A fitted model's guesses for known or invented materials (not calculations).

With ML-r2SCAN+U+rVV10, we obtain for nickel chromium oxide (NiCrO₂) (space group P2/c) (at 300 K) an isotopically pure lattice thermal conductivity of 36 W/(m K).
With ML-r2SCAN, we obtain for Ba3Ca3Sc2P8 (space group Pnma) (temperature: 300) a mean lattice thermal conductivity with one isotope of each element at 300 K by the Boltzmann equation in r2SCAN of 2.01 W/(m K).
Calculations on AlSiS₃ (space group R3̄) with ML-r2SCAN yield a mean lattice thermal conductivity with one isotope of each element at 300 K by the Boltzmann equation in r2SCAN of 12.9 W/(m K).
With ML-r2SCAN, we obtain for In₂Zr₃Sr₅Te₃O₂₃ (space group P2₁/c) a mean lattice thermal conductivity with one isotope of each element at 300 K by the Boltzmann equation in r2SCAN of 3.12 W/(m K).
With ML-r2SCAN, we obtain for ScAlGe3Te3S6 (space group P-1) a mean lattice thermal conductivity with one isotope of each element at 300 K by the Boltzmann equation in r2SCAN of 2.04 W/(m K).
Calculations on Bi₂NbPO₈ (space group P2/c) (at 300 K) with ML-r2SCAN yield an isotopically pure lattice thermal conductivity of 1.78 W/(m K).
With ML-r2SCAN+rVV10, we obtain for In₂AgSbTe₂ (space group I4̄m2) (at 300 K) an isotopically pure lattice thermal conductivity of 2.19 W/(m K).
With ML-r2SCAN, we obtain for copper scandium selenide (CuScSe₂) (space group P3m1) (temperature: 300) a mean lattice thermal conductivity with one isotope of each element at 300 K by the Boltzmann equation in r2SCAN of 3.5 W/(m K).